KHS3 (P21); ML-r2SCAN+rVV10; formation energy -0.5 eV per atom
Rb2Hg6S7 (P42nm); ML-r2SCAN+rVV10; predicted band gap 0.8 eV
SiTe glass (atomic ratio Si:Te = 28:72); ML-HSE06 (remark: a learned potential made the glass); predicted gap without tail states 1.7 eV
amorphous SiO2/HfO2 with an oxide layer of 50% In and 50% Mo; ML-r2SCAN (remark: a learned potential made the glass; this method failed a lab check; the HfO2 is largely crystalline); threshold shift -0.20 V
Al3Sc(111) on top of MoO2(010) (tugarinovite type); ML-r2SCAN+rVV10 (remark: this method failed a lab check); work of separation 2.6 J/m²
Ag2InAlTe4 (Imma); ML-r2SCAN and r2SCAN+rVV10; electronic permittivity 12
amorphous Sb22Ge18Si60; ML-r2SCAN with HSE06's shift (remark: a learned potential made the glass; this method failed a lab check); predicted Tauc gap 0.8 eV
Ca2Y3Sn3P3O20 (P-1); ML-r2SCAN; electronic permittivity by r2SCAN 3.3
Ta(110) on top of LiF(001) (rock salt type); ML-r2SCAN+rVV10 (remark: this method failed a lab check); work of separation 0.3 J/m²
W (Pm-3n), dilute Rh solute; ML-r2SCAN; heat of solution from its element 0.0 eV
Ge16H20CaO12P2 (P-1); ML-r2SCAN+rVV10; predicted band gap 2.9 eV
CsNbN2 (Pbca), (102) surface plane; ML-r2SCAN; surface energy 1.2 J/m²
In0.875Al0.125P/In0.0625Al0.9375As0.625P0.375 on GaAs(001); ML-HSE06 + SOC (remark: this method failed a lab check); electron barrier from the first layer into the second 0.0 eV
La3Ag2Al7 (R-3m); ML-r2SCAN; resistivity at 300 K 32 μΩ cm
Ni (P63/mmc), dilute Sb solute; ML-r2SCAN; heat of solution from its element 0.1 eV
Y3Au2/GaN(0001) metal-semiconductor junction; ML-r2SCAN with HSE06 band edges (remark: this method failed a lab check); electron barrier 0.9 eV
CaSi2/AlGaN2(000-1) metal-semiconductor junction; ML-r2SCAN with HSE06 band edges (remark: this method failed a lab check); electron barrier 1.7 eV
Al(111)/InSb(110) interface; ML-r2SCAN+rVV10 (remark: this method failed a lab check); work of separation 0.8 J/m²
Sc2Tl2PbN2O8 (P21/m), (010) surface plane; ML-r2SCAN; surface energy 0.3 J/m²
glassy FeTa (atomic ratio Fe:Ta = 82:18); ML-r2SCAN (remark: a learned potential made the glass; the modulus is about 15% above a fully relaxed glass's); Young's modulus 151 GPa
Ti–Si–O glass (26.7 at.% Ti, 6.7 at.% Si and 66.7 at.% O); an ML model of a learned potential; density 3.8 g/cm³
Na3Li2Al10N5O10 (C2); ML-HSE06; electronic permittivity 2.9
TlBi15O8F32 (P1); ML-r2SCAN+rVV10; bulk modulus 64 GPa
W in Al at 400 K; ML-r2SCAN; free energy of segregation to grain boundaries -0.4 eV
BaCa2MgSi2O8 (P-3), Li on Ca's site; ML-HSE06 (remark: further charges may be stable); transition level above valence band (0/-1) 0.8 eV
P6/mmm HfB2(0001) on Fm-3m Yb(100); ML-r2SCAN+rVV10 (remark: this method failed a lab check); work of separation 4.2 J/m²
4H-SiC/La0.9Zr0.1N2 interface; ML-r2SCAN with hybrid band edges (remark: a learned potential made the glass; this method failed a lab check); electron barrier -0.5 eV
Si7SnSe8S8 (P21212); ML-r2SCAN (remark: without LO-TO splitting); highest zone-center phonon frequency 614 cm⁻¹
YSn2Br5 (I4/mcm); ML-HSE06 with spin-orbit coupling where it matters, over all directions; mean electron effective mass 0.5 electron masses
Ag2MgSiTe4 (I-42m), Fe dopant on a Si site; an ML model of the study of a defect (r2SCAN+rVV10, against HSE06's band edges) (remark: further charges may be stable); defect's formation energy in mid-gap, under the growth that favours it 0.8 eV
ScZrIrPd (P4/mmm), (101) surface plane; ML-r2SCAN; adsorption energy of H by r2SCAN -0.8 eV
In0.375Ga0.625As/InP heterojunction, pseudomorphic on InAs0.25P0.75(001); ML-HSE06 + SOC (remark: this method failed a lab check); hole barrier from the first layer into the second 0.5 eV